Surrogate-model predictions

Crystal, Functional, Remark, Result
Pnma Cr3C2(001) on Pnnm CuSe2(101), ML-predicted r2SCAN+rVV10, -, interface separation energy 3.3 J/m²
PtCoO2 (0001)/CuS (0001) interface, ML-predicted r2SCAN+rVV10, -, interface separation energy 3.4 J/m²
Y-terminated aluminium diboride-type YB2 (0001)–Ca (001) interface, ML-predicted r2SCAN+rVV10, "this method has passed no lab check, and failed one on pairs that react", work of interfacial separation per unit area 1.3 J/m²
Sc5Ge3 (10-10)/Sc5Si3 (10-10) interface, ML-predicted r2SCAN+rVV10, -, interface separation energy 3.7 J/m²
LaH2 (110)/CuInSe2 (110) interface, ML-predicted r2SCAN+rVV10, this method failed a lab check: work of separation, interface separation energy 2 J/m²
Cmcm ZrSi(010) on I4/mmm TiAl3(001), ML-predicted r2SCAN+rVV10, -, interface separation energy 4.1 J/m²
Fe3O4 (111)/Cd (0001) interface, ML-predicted r2SCAN+rVV10, -, interface separation energy 1.4 J/m²
LaGa2 (10-12)/YPt3 (100) interface, ML-predicted r2SCAN+rVV10, -, interface separation energy 3.6 J/m²
hexagonal Co (10-10)/BP (111)B interface, ML-predicted r2SCAN+rVV10, this method failed a lab check: work of separation, interface separation energy 2.6 J/m²
LiPd (0001)/Cu (111) interface, ML-predicted r2SCAN+rVV10, -, interface separation energy 3 J/m²
Cu3NbS4 (110)/AlGaN2 (100) [wurtzite (11-20)] interface, ML-predicted r2SCAN+rVV10, -, interface separation energy 0.9 J/m²
Ir (111)/CaZn2As2 (0001) interface, ML-predicted r2SCAN+rVV10, this method failed a lab check: work of separation, interface separation energy 2.3 J/m²
TiRu (110)/CoSi2 (110) interface, ML-predicted r2SCAN+rVV10, -, interface separation energy 4.6 J/m²
CoSi2 (110)/ThN (100) interface, ML-predicted r2SCAN+rVV10, -, interface separation energy 2.6 J/m²
NbTe4 (100)/TiSi2 (001) [Cmcm] interface, ML-predicted r2SCAN+rVV10, -, interface separation energy 0.8 J/m²
Nb2B3 (010)/Sr2Nb5O9 (001) interface, ML-predicted r2SCAN+rVV10, -, interface separation energy 2.1 J/m²
Zr5Te4 (100)/Ta5B6 (010) interface, ML-predicted r2SCAN+rVV10, -, interface separation energy 2.3 J/m²
ScNbO4 (010)/Sr2B2O5 (100) interface, ML-predicted r2SCAN+rVV10, -, interface separation energy 0.8 J/m²
Ca (111)/Ti6O (0001) interface, ML-predicted r2SCAN+rVV10, -, interface separation energy 2.2 J/m²
BaAg2 (011)/AgGaSe2 (101) interface, ML-predicted r2SCAN+rVV10, this method failed a lab check: work of separation, interface separation energy 1.1 J/m²
Pt (110)/Ta2GaC (0001) interface, ML-predicted r2SCAN+rVV10, -, interface separation energy 6.2 J/m²
Co2MnSi (111)/NaCl (100) interface, ML-predicted r2SCAN+rVV10, this method failed a lab check: work of separation, interface separation energy 0.5 J/m²
LaH2 (111)/BeS (110) interface, ML-predicted r2SCAN+rVV10, this method failed a lab check: work of separation, interface separation energy 1 J/m²
Pmc21 InGaN2(110) [wurtzite (10-10)] on R-3m KErTe2(10-11), ML-predicted r2SCAN+rVV10, -, interface separation energy 0.8 J/m²